Source of all values: a machine-learned model estimating the named method's output, not calculations or measurements. Some random noise has been added.

Checked the estimated hybrid DFT (HSE06) E_bind (isolated defects minus complex) for neutral pair from neutral constituents for the (Co(i) + V(Y)) complex in cubic Y2O3 (Ia-3, #206) and got 8.42 eV.
Next is the zirconium–bromine complex (Zr(i)–Br(O)) in bixbyite In2O3, where estimated hybrid DFT (HSE06) puts the pair binding energy for neutral defects (positive means attraction) at -1.16 eV.
At the estimated hybrid DFT (HSE06) level, the binding energy (positive if they attract) (between neutral defects) for a vacancy–silver defect pair (V_O–Ag_Sr) in antiferrodistortive strontium titanate is 2.76 eV.
Estimated hybrid DFT (HSE06) puts the binding energy of the complex for neutral pair from neutral constituents (energy cost of separating the pair) for the Ga-Zr pair (Ga_{Hf}–Zr_{i}) in hafnon (hafnium orthosilicate) at 7.8 eV.
The binding energy (positive if they attract) (between neutral defects) obtained with estimated hybrid DFT (HSE06) for Ca_Si-Na_i in alpha-quartz SiO2 (#154) is about 6.7 eV.
The table lists the estimated hybrid DFT (HSE06) E_bind (energy cost of separating the pair) for neutral pair from neutral constituents for Bi on Al's site next to Sb on N's site in wurtzite AlN (P63mc) as 1.20 eV.
Entry for an interstitial Li atom next to a vacant Sn site (Li_i–Va_Sn) in rutile tin dioxide: estimated hybrid DFT (HSE06) binding energy (positive if they attract) (between neutral defects) = 4.5 eV.
In this work, the pair binding energy for neutral pair from neutral constituents (isolated defects minus complex) for hafnium in an interstitial position next to strontium incorporated on the silicon sublattice (Hf_i–Sr_Si) in beta-trisilicon tetranitride at the estimated hybrid DFT (HSE06) level is 9.86 eV.
For a single fluorine adatom paired with rhenium substituting for Mo at nearest-neighbour distance in monolayer MoS2, we find the estimated hybrid DFT (HSE06) pair stabilization energy (energy saved by combining two neutral defects into a neutral complex) to be 1.1 eV.
